| crystal | symmetry | system | functional | ionization energy [eV] |
|---|---|---|---|---|
| RaNbO4 | P21/c | (10-2) surface | ML-r²SCAN | 5.42 |
| TlBi3Se4 | P42/m | (111) surface | ML-r2SCAN+rVV10 | 4.82 |
| La₃InS₆ (lanthanum indium sulfide) | I4₁/amd, no. 141 | (001) facet | ML-r²SCAN | 5.97 |
| Rb₂PdO₂ (rubidium palladium oxide) | Immm, no. 71 | (001) facet | ML-r²SCAN | 1.27 |
| VSiO(PO4)2 | P4/ncc | (102) surface | ML-r2SCAN+U | 7.17 |
| Si₄B₄O₇N₄H₂ | Cm, no. 8 | (010) facet | ML-r²SCAN | 6.42 |
| RaP8 | P-1 | (1-10) surface | ML-r²SCAN | 4.23 |
| C₁₇H₁₈N₄S | P1̄, no. 2 | (110) facet | ML-r²SCAN | 5.23 |
| sulphur | P2₁/c, no. 14 | (011) facet | ML-r²SCAN | 6.06 |
| BeIn2S4 | I-4 | (100) surface | ML-r²SCAN | 6.50 |
| ZrNpN₃ (zirconium neptunium nitride) | Pna2₁, no. 33 | (100) facet | ML-r²SCAN | 4.43 |
| copper(II) tantalate | P4̄2m, no. 111 | (112) facet | ML-r2SCAN+U+rVV10 | 7.29 |
| Pb₈ZrLu₄SO₁₅ | P2₁, no. 4 | (010) facet | ML-r²SCAN | 4.67 |
| BiCs₂Te₂Cl | P3̄m1, no. 164 | (011̄2) facet | ML-r2SCAN+rVV10 | 4.39 |
| Ca3InN3 | P21/c | (11-1) surface | ML-r²SCAN | 3.01 |
| RbAuH₄ (rubidium gold hydride) | C2/c, no. 15 | (001) facet | ML-r²SCAN | 5.66 |
| Ti₂Pt₂InSb (titanium platinum indium antimonide) | I4̄2d, no. 122 | (110) facet | ML-r²SCAN | 4.41 |
| MgCuSiO₄ | P4₂/m, no. 84 | (100) facet | ML-r2SCAN+U | 6.59 |
| NbLiBAsO₆ | Pna2₁, no. 33 | (010) facet | ML-r²SCAN | 7.09 |
| Gd₂HfO₅ (gadolinium hafnium oxide) | Pnma, no. 62 | (210) facet | ML-r2SCAN+U | 6.32 |
| K₃TlF₆ (potassium thallium fluoride) | P2₁/c, no. 14 | (111) facet | ML-r2SCAN+rVV10 | 7.17 |
| PdGeF₆ | Cc, no. 9 | (021) facet | ML-r²SCAN | 8.54 |
| Ca₄SbBr₅ | C2/m, no. 12 | (001) facet | ML-r²SCAN | 4.70 |
| Ga₃Na₂AtBr₁₂ | P2₁/c, no. 14 | (100) facet | ML-r2SCAN+rVV10 | 6.90 |
| C₂₀H₂₈N₂O₁₀ | P1̄, no. 2 | (011̄) facet | ML-r2SCAN+rVV10 | 5.61 |
| W₂Pd₂NiS₄Cl₁₄O₄ | P3̄m1, no. 164 | (0001) facet | ML-r2SCAN+rVV10 | 6.83 |
| GaAlZnGeN₄ | I4̄, no. 82 | (211) facet | ML-r²SCAN | 5.26 |
| AgBaSF | P4/nmm, no. 129 | (102) facet | ML-r²SCAN | 3.95 |
| Ca₂(CH₂O₂N)(AlO₃) | P2₁, no. 4 | (100) facet | ML-r2SCAN+rVV10 | 5.81 |
| zinc tungsten oxide | P2₁/c, no. 14 | (100) facet | ML-r²SCAN | 7.40 |
| iron orthoniobate | P2₁/c, no. 14 | (100) facet | ML-r²SCAN | 7.46 |
| Hg₆SeSO₄ | P6₃mc, no. 186 | (112̄2) facet | ML-r²SCAN | 5.68 |